Estimates for ideal, clean interfaces

According to surrogate r2SCAN+rVV10, the P6₃/mcm Ti₅Si₃ (0001)/P6/mmm YGa₂ (0001) interface has an ideal work of separation of 3.37 J/m^2.

According to surrogate r2SCAN+rVV10, Im-3m V(100) on P42/mnm MgSb2O6(100) (remark: this method failed a lab check: work of separation) has an ideal work of separation of 4.24 J/m^2.

At the surrogate r2SCAN+rVV10 level, P63/mmc Ru(10-10) on P-3m1 CaMg2As2(10-11) (remark: this method failed a lab check: work of separation) shows an ideal work of separation of 2.05 J/m^2.

At the surrogate r2SCAN+rVV10 level, the Pm3̄m FeNi₃ (111)/P6₃/mmc NiSb (0001) interface shows an ideal work of separation of 3.51 J/m^2.

At the surrogate r2SCAN+rVV10 level, Pm-3m LaMg(100) on Ibam Ti6Ge5(010) shows an ideal work of separation of 2.41 J/m^2.

At the surrogate r2SCAN+rVV10 level, the P6₃/mmc Pt₂B (0001)/P3̄m1 Ho₂O₂Se (0001) interface (remark: this method failed a lab check: work of separation) shows an ideal work of separation of 1.22 J/m^2.

At the surrogate r2SCAN+rVV10 level, the Im3̄m Na (100)/C2/m HgCdO₂ (100) interface (remark: this method failed a lab check: work of separation) shows an ideal work of separation of 1.15 J/m^2.

At the surrogate r2SCAN+rVV10 level, Zr (0001) bonded to Nb₂O₅ (111) (B-type pentoxide type) (remark: this method failed a lab check: a work of adhesion's change between two substrates) shows an ideal work of separation of 3.62 J/m^2.